Estimated by a model fitted to DFT

When cubic Ti₃AlC(100)/cubic FeNi₃(111) is calculated with ML-predicted r2SCAN+rVV10, the interface separation energy is 4.25 J m-2.

We ran ML-predicted r2SCAN+rVV10 on orthorhombic Ge₂ON₂(110)/monoclinic BiO₂(100) and found that its interface separation energy is 1.75 J m-2.

We ran ML-predicted r2SCAN+rVV10 on I41md NbAs(001) on Fd-3m La2Sn2O7(100) (remark: this method failed a lab check: work of separation) and found that its interface separation energy is 3.25 J m-2.

We ran ML-predicted r2SCAN+rVV10 on cubic LaPt₂(110)/cubic LiBr(100) (remark: this method failed a lab check: work of separation) and found that its interface separation energy is 0.66 J m-2.